{"formula": "a-SiSrOxNy (Si:Sr = 84:16, O:N = 41:59)", "xc": "ML-DFT-r2SCAN", "remark": "a learned potential made the glass", "static dielectric constant": 8.4}
{"formula": "Hf0.9Al0.1O1.42N0.35 on top of Si", "xc": "ML-r2SCAN with hybrid band edges", "remark": "a learned potential made the glass; this method failed a lab check", "electron barrier [eV]": 1.19}
{"formula": "tetragonal HfCo2Ge2", "sg": "I4/mmm", "xc": "ML-DFT-PBEsol", "resistivity at 300 K [μΩ cm]": 21.2}
{"formula": "LiYF4(101) covered by Sr(111)", "xc": "ML-r2SCAN+rVV10 with HSE06 band edges", "electron barrier [eV]": 1.97}
{"formula": "tetragonal TaRuPt2 (001) surface", "sg": "I4/mmm", "xc": "ML-DFT-r2SCAN", "work function [eV]": 4.65}
{"formula": "orthorhombic BaCaMnSe3 (021) surface", "sg": "Cmcm", "case": "from the bulk band edges", "xc": "ML-DFT-r2SCAN", "ionization potential [eV]": 5.11}
{"formula": "monoclinic Ba3Mn6V12Fe2Ir5 (11-1) surface", "sg": "C2/m", "xc": "ML-DFT-r2SCAN", "surface energy [J/m2]": 1.43}
{"formula": "Y2CuGe4O12", "sg": "Pm", "xc": "ML-r2SCAN+U", "bulk modulus [GPa]": 87}
{"formula": "a-La0.79N0.21 (ρ = 2.463 g/cm³)", "xc": "ML-r2SCAN+rVV10", "remark": "a learned potential made the glass", "formation energy [eV/atom]": -0.44}
{"formula": "rhombohedral SrZnGa2S5", "sg": "R-3c", "case": "Sr–Zn antisite pair, charge: 0", "xc": "ML-r2SCAN+rVV10", "energy to exchange two nearby atoms [eV]": 1.95}
{"formula": "triclinic Si2BPtSe4S2", "sg": "P-1", "xc": "ML-DFT-r2SCAN", "electronic permittivity by r2SCAN": 6.42}
{"formula": "tetragonal Tl4GeI6", "sg": "P4/mnc", "xc": "ML-r2SCAN+rVV10", "electron effective mass [m_e]": 0.33}
{"formula": "monoclinic TaTiVO6", "sg": "P21/m", "xc": "ML-r2SCAN+U", "formation energy [eV/atom]": -3.08}
{"formula": "monoclinic Sr2MnAl4Ga2Ge2", "sg": "C2/m", "xc": "ML-DFT-r2SCAN", "predicted band gap [eV]": 0.00}
{"formula": "a-Sr0.59W0.22In0.19O1.535", "xc": "ML-r2SCAN+rVV10", "remark": "a learned potential made the glass", "formation energy [eV/atom]": -2.72}
{"formula": "Rh(001) on MgTiO3(0001) (ilmenite structure)", "xc": "ML-r2SCAN+rVV10 with HSE06 band edges", "electron barrier [eV]": 1.98}
{"formula": "trigonal Nb3Al2P3O18", "sg": "P-3c1", "xc": "ML-r2SCAN+U and HSE06", "static dielectric constant": 9.9}
{"formula": "cubic trizinc diantimonide", "sg": "Ia-3", "case": "neutral vacancy on the Zn sublattice (V_Zn), zinc chemical potential at its upper limit", "xc": "ML-r2SCAN+rVV10", "formation energy [eV]": 0.35}
{"formula": "tetragonal Mg13Ni4MnO18", "sg": "P4/nmm", "xc": "ML-r2SCAN+U", "formation energy [eV/atom]": -2.60}
{"formula": "orthorhombic Na2YV2Si2O10", "sg": "Pbam", "xc": "ML-r2SCAN+rVV10", "shear modulus [GPa]": 75}
{"formula": "SrZn2O3", "sg": "Immm", "case": "interstitial H", "xc": "an ML model of the study of a defect (r2SCAN, against HSE06's band edges)", "remark": "further charges may be stable", "defect's formation energy in mid-gap, under the growth that favours it [eV]": 0.66}
{"formula": "rhombohedral Li16As2ON8", "sg": "R-3", "xc": "ML-DFT-r2SCAN", "remark": "without LO-TO splitting", "highest zone-center phonon [cm-1]": 792}
{"formula": "monoclinic BeSiAsP", "sg": "Cc", "case": "vanadium on the Si site", "xc": "ML-DFT-HSE06", "remark": "further charges may be stable", "transition level above valence band (0/-1) [eV]": 0.56}
{"formula": "trigonal LiVF6 (11-22) surface", "sg": "P-31c", "case": "from the bulk band edges", "xc": "ML-DFT-HSE06", "ionization potential [eV]": 11.92}